ML estimates for real and hypothetical materials (not first-principles results):

Co(H2PO4)2·2H2O (P21/c); ML-r2SCAN+U and HSE06; optical dielectric constant: 2.42
As (R-3m), dilute Sr solute; ML-r2SCAN+rVV10; solution energy relative to the elemental solute: -0.75 eV
Zn3Y (01-18) (R-3m); ML-DFT (r2SCAN); workfunction: 3.80 eV
In10Bi2IrS11 (Pbam); ML-r2SCAN+rVV10; shear modulus μ: 22.4 GPa